Approximate values: calculated results with some random noise added.

The entry for Al on Hf's site next to Ti on Hf's site in monoclinic HfO2 (P21/c) records the approximate HSE06 acceptor ionization energy (0/−) as about 0.87 eV.
The approximate HSE06 number for the metastable E_CBM - E(−/2−) of the V_{O}–Y_{Hf} complex in monoclinic ordered Hf0.5Zr0.5O2 (Pc, #7, long-range-ordered alloy) is 0.44 eV.
Modelling Ag in W at 800 K with approximate r2SCAN, one finds that the GB segregation free energy is -1.24 eV.
Property: E(2+/+) - E_VBM; system: As on Si's site next to interstitial C in diamond cubic Si (Fd-3m) (remark: at or just beyond a band edge in HSE06); approximate r2SCAN value: about -0.8 eV.
The approximate HSE06 number for the association energy for neutral pair from neutral constituents (energy released on pairing) of the V_{O}–V_{O} complex in cubic Cu2O (Pn-3m, #224) is 0.00 eV.
System: vacancy-mediated chlorine diffusion on the oxygen sublattice in tetragonal SnO (P4/nmm, #129, charge state +3) (remark: The lowest form's or the saddle's largest moves, in the smaller cell and then in HSE06, add up to over 0.8 Å, so HSE06's value is less sure); functional: approximate HSE06; Em in the (0 0 1) plane: 0.85 eV.
According to approximate HSE06, the metastable E(+/0) - E_VBM for the H_{i}–F_{O} complex in alpha-Al2O3 (R-3c, #167) equals about 3.7 eV.
In approximate r2SCAN, the association energy for C_{B}^- + S_{N}^+ ⇌ (C_{B}-S_{N})^0 (energy released on pairing) associated with C on B's site next to S on N's site in BN (F-43m) (remark: C_B–S_N(0) can rearrange into a lower defect; C_B–S_N can rearrange into a lower defect) is 1.84 eV.
The approximate r2SCAN prediction for the upper-bound migration barrier for 3D percolation of tantalum diffusing interstitially in θ-Al2O3 (C2/m, #12, charge state +5) (remark: r2SCAN's barrier changed by +0.77 eV from the smaller supercell to the larger, so it may not be converged in the cell's size; In r2SCAN a form with the displaced host atom further from the guest, or the host further rearranged, lies up to 0.3 eV below the lowest compact form; The r2SCAN search in 240 sites also met a path whose top is at only about 2.1 eV) is about 3.95 eV.
In this work, the Schottky barrier Φp for an YGa6 contact to GaP(001) (remark: this method failed its lab check) at the approximate r²SCAN with HSE06 band edges level is 1.74 eV.
Within approximate r2SCAN, the energy of the lowest-lying structure found with net charge +4 and pair distance 4.03 Å, referenced to the closest pair for the V_{O}–V_{O} complex in baddeleyite (ZrO2) comes to about -0.5 eV.
